We used a machine-learned model to estimate what the named method would give for every value below; these are not calculations or measurements. Some random noise has been added.

The pair stabilization energy (energy saved by combining two neutral defects into a neutral complex) obtained with estimated HSE06 for Ti substituting for Al and the Au_i defect on neighbouring sites in AlN (P63mc) is about 3.3 eV.
For the pair binding strength (energy by which the neutral pair lies below its separate neutral constituents) for BAs (F-43m) in which an empty B lattice site has captured interstitial N, the estimated HSE06 value is about 3.17 eV.
The entry for a defect pair in La2O3 (P-3m1) with the Hf_i defect next to an interstitial Ta atom records the estimated HSE06 neutral-pair binding energy as 0.8 eV.
The estimated HSE06 data give the pair dissociation energy (energy needed to split the neutral pair into isolated neutral defects) for an empty B lattice site adjacent to one Mn atom in an interstitial position in bulk hexagonal BN as 8.2 eV.
The pairing energy (isolated neutral defects minus neutral pair, positive if bound) that estimated HSE06 assigns to In at a site normally held by Hf next to substitutional Co on the Si site in HfSiO4 is 0.9 eV.
Note that the estimated HSE06 neutral-pair binding energy for the Ta_Sn substitutional defect immediately neighbouring one W atom in an interstitial position in rutile SnO2 is -0.3 eV.
Here the defect-pair binding energy (all species neutral, positive for attraction) for Co occupying one Zr site as a nearest neighbour of substitutional Sb on the Si site in zircon, ZrSiO4 is given by estimated HSE06 as 5.3 eV.
We report the estimated HSE06 defect-pair binding energy (all species neutral, positive for attraction) for the nearest-neighbour configuration of one Ag atom in place of a host Ge atom and one Ta atom in an interstitial position in quartz-type GeO2 as 7.3 eV.
